{"formula": "CoCu3", "sg": "Pm-3m", "xc": "ML-r2SCAN", "shear sound velocity [km/s]": 2.62}
{"formula": "Ba4Al7GaRu4", "sg": "P-3", "xc": "ML-r2SCAN", "shear sound velocity [km/s]": 2.08}
{"formula": "AuZnLa2Sb", "sg": "P4/mmm, #123", "xc": "ML-r2SCAN", "shear sound velocity [km/s]": 1.82}
{"formula": "RhPt10Fe8Li", "sg": "C2/m, #12", "xc": "ML-r2SCAN", "shear sound velocity [km/s]": 2.31}
{"formula": "MnH8C7Cl8O4F", "sg": "P-1, #2", "xc": "ML-r2SCAN+rVV10", "shear sound velocity [km/s]": 1.71}
{"formula": "Pt10Ru12MoCr", "sg": "R3m, #160", "xc": "ML-r2SCAN", "shear sound velocity [km/s]": 2.99}
{"formula": "CdRb4As2", "sg": "R-3m, #166", "xc": "ML-r2SCAN+rVV10", "shear sound velocity [km/s]": 1.34}
{"formula": "CoMnV4", "sg": "C2/m, #12", "xc": "ML-r2SCAN", "shear sound velocity [km/s]": 3.58}
{"formula": "Mn(OH)Cl", "sg": "Pnma", "xc": "ML-r2SCAN+U+rVV10", "shear sound velocity [km/s]": 2.28}
{"formula": "Ge2MoS7", "sg": "C2, #5", "xc": "ML-r2SCAN+rVV10", "shear sound velocity [km/s]": 1.95}
{"formula": "PuI2", "sg": "P21/m, #11", "xc": "ML-r2SCAN+rVV10", "shear sound velocity [km/s]": 1.27}
{"formula": "Cu2SrSi", "sg": "P63/mmc, #194", "xc": "ML-r2SCAN", "shear sound velocity [km/s]": 2.68}
{"formula": "In2Tl4Sr9O21", "sg": "I-4m2, #119", "xc": "ML-r2SCAN+U", "shear sound velocity [km/s]": 2.58}
{"formula": "Nb2Si2Hg2BiO14", "sg": "P-1", "xc": "ML-r2SCAN", "shear sound velocity [km/s]": 2.51}
{"formula": "YLaAgSi3", "sg": "Fmmm", "xc": "ML-r2SCAN", "shear sound velocity [km/s]": 3.34}
{"formula": "Ir2VTe6", "sg": "C2/m", "xc": "ML-r2SCAN", "shear sound velocity [km/s]": 2.11}